Machine-learning estimates for possibly hypothetical materials (not calculations)

With ML-HSE, we obtain for Zr2P4O11Cl6 in P2_1/m an estimated E_gap of 5.29 eV.
With ML-r2SCAN+rVV10, from the Fermi surface, we obtain for Li2Mn5S14 in Im-3m a direction-averaged plasma frequency of 2.07 eV.
With ML-r2SCAN+rVV10, we obtain for KBiGeO4 in P21/m a formation enthalpy of -1.73 eV atom⁻¹.
With ML-r2SCAN with HSE06 band edges, we obtain for YC2 on ZnS(110) (remark: this method failed a lab check) a barrier height ΦBn of 1.06 eV.
With ML-r2SCAN on a learned potential's paths, we obtain for carbon vacancy (v_C) diffusion in C15H22O in P2_1 (ion charge: 3, path: the easiest) an E_mig of 0.96 eV.
Calculations on interstitial thallium in TlAlSe2 in Pna2_1 with ML-HSE (remark: further charges may be stable) yield a (+/0) donor level above the valence band of 2.10 eV.
With ML-r²SCAN, we obtain for a-Te0.9La0.1O1.418N0.355 (remark: a learned potential made the glass) a ΔE_form of -1.42 eV atom⁻¹.
With ML-r²SCAN, we obtain for CsCuTe7Pb3W in Cc an electronic dielectric constant of 11.6.